Neural-network predictions for materials that may not exist (not first-principles results).

an ML model of a dielectric-dependent hybrid+SOC predicts that the Y0.5La0.5InO3/KNbO3 interface grown on BaSn0.5Ti0.5O3(001) (remark: this method failed a lab check) has a conduction-band offset (KNbO3 minus La0.5Y0.5InO3) of -1.9 eV.
an ML model of a dielectric-dependent hybrid+SOC gives the PbTi0.75Zr0.25O3/Pb0.5Ba0.5TiO3 interface grown on LaSc0.75In0.25O3(001) (remark: this method failed a lab check) a conduction-band offset (Ba0.5Pb0.5TiO3 minus PbZr0.25Ti0.75O3) of 0.0 eV.
an ML model of a dielectric-dependent hybrid+SOC predicts that AgSbO3/LaGaO3 on BiAl0.75Sc0.25O3(001) (remark: this method failed a lab check) has a conduction-band offset (LaGaO3 minus AgSbO3) of 3.9 eV.
an ML model of a dielectric-dependent hybrid+SOC gives the BaGe0.25Hf0.75O3/PbHfO3 interface grown on SrSnO3(001) (remark: this method failed a lab check) a conduction-band offset (PbHfO3 minus BaHf0.75Ge0.25O3) of -1.5 eV.
an ML model of a dielectric-dependent hybrid+SOC gives the KSb0.25Nb0.75O3/SrZrO3 interface grown on KTaO3(001) (remark: this method failed a lab check) a conduction-band offset (SrZrO3 minus KNb0.75Sb0.25O3) of 2.5 eV.
an ML model of a dielectric-dependent hybrid+SOC predicts that SrZrO3/K0.5Na0.5TaO3 on SrTiO3(001) (remark: this method failed a lab check) has a conduction-band offset (K0.5Na0.5TaO3 minus SrZrO3) of -1.7 eV.
an ML model of a dielectric-dependent hybrid+SOC predicts that the β-Al1.5In0.25Ga0.25O3/β-AlGa0.5In0.5O3 interface grown on β-Al0.25Ga1.75O3(−201) (remark: this method failed a lab check) has a conduction-band offset (β-AlIn0.5Ga0.5O3 minus β-Al1.5In0.25Ga0.25O3) of -0.7 eV.
an ML model of a dielectric-dependent hybrid+SOC gives the SrGe0.25Sn0.75O3/KNb0.5Ta0.5O3 interface grown on LaScO3(001) (remark: this method failed a lab check) a conduction-band offset (KTa0.5Nb0.5O3 minus SrSn0.75Ge0.25O3) of -0.2 eV.